trigonal GaGe2SbTe6 in P-31c, No. 163; ML-HSE; predicted electronic band gap: 0.59 eV
orthorhombic GaInO2 in Pbca, No. 61; ML-HSE; predicted electronic band gap: 1.17 eV
GaPO4 in R-3; ML-HSE; predicted electronic band gap: 6.69 eV
CeAgSn2Se4 in P2/m; ML-HSE; predicted electronic band gap: 0.78 eV
Ca2Bi2SiO4(VO4)2 in P1; ML-HSE; predicted electronic band gap: 4.05 eV
orthorhombic AlGaLi2Se4 in Pna2_1, No. 33; ML-G0W0 with spin-orbit coupling; predicted electronic band gap: 4.28 eV
KMn8Co2O18 in P2/c; ML-HSE; predicted electronic band gap: 1.79 eV
Zr3V11Se14S6 in P43; ML-HSE; predicted electronic band gap: 0.61 eV
orthorhombic C4H5N2SI in Cmcm, No. 63; ML-HSE; predicted electronic band gap: 2.87 eV
Cs2ZnVS4 in Fddd; ML-HSE; predicted electronic band gap: 2.15 eV
monoclinic Ni5Sr6Ge9Se20 in Cc, No. 9; ML-DD-r2SCANH with spin-orbit coupling; predicted electronic band gap: 1.18 eV
trigonal V9C2Se12S4 in P3m1, No. 156; ML-HSE; predicted electronic band gap: 0.00 eV
Sr4Zr3TiCu12 in I4mm; ML-HSE; predicted electronic band gap: 0.00 eV
triclinic Ti16PdMg15O48 in P1, No. 1; ML-HSE; predicted electronic band gap: 3.05 eV
BaMg7Zn24O32 in P1; ML-HSE; predicted electronic band gap: 2.94 eV
orthorhombic Ni7CoTl8Se16 in Pmmn, No. 59; ML-HSE06 with spin-orbit coupling; predicted electronic band gap: 0.00 eV
In2Si12Te18Se9 in Pnma; ML-HSE; predicted electronic band gap: 1.82 eV
rhombohedral Ag10YSb7F48 in R3, No. 146; ML-HSE; predicted electronic band gap: 3.48 eV
monoclinic titanium(III) oxyfluoride in P2/m, No. 10; ML-HSE; predicted electronic band gap: 1.33 eV
monoclinic Cs2SiTeSeS in C2/m, No. 12; ML-HSEsol; predicted electronic band gap: 3.01 eV
orthorhombic Sc2Cd3O6 in Cmce, No. 64; ML-HSE; predicted electronic band gap: 2.77 eV
hexagonal Ti2NaSe2S in P6_3/mmc, No. 194; ML-HSE; predicted electronic band gap: 0.11 eV
rhombohedral Ni6ZnO7 in R3, No. 146; ML-HSE; predicted electronic band gap: 4.14 eV
triclinic LaBi7Ge8Te20 in P-1, No. 2; ML-HSE; predicted electronic band gap: 1.05 eV
monoclinic Pt5Pd4Ag2Cu2Ga17 in C2/m, No. 12; ML-HSE; predicted electronic band gap: 0.00 eV
hexagonal zirconium monosulfide in P-6m2, No. 187; ML-HSE; predicted electronic band gap: 0.00 eV
monoclinic Mg4Na8Si3GeS16 in Pc, No. 7; ML-HSE; predicted electronic band gap: 3.92 eV
monoclinic BaSeS2O8 in C2/m, No. 12; ML-HSE; predicted electronic band gap: 4.36 eV
orthorhombic gallium(III) telluride in Cmc2_1, No. 36; ML-HSE; predicted electronic band gap: 1.18 eV
MnAgPd in P-62m; ML-HSE; predicted electronic band gap: 0.00 eV
triclinic Ca7Sb2S10 in P1, No. 1; ML-G0W0 with spin-orbit coupling; predicted electronic band gap: 2.44 eV
hexagonal PtRbCs in P6_3/mmc, No. 194; ML-HSE; predicted electronic band gap: 2.04 eV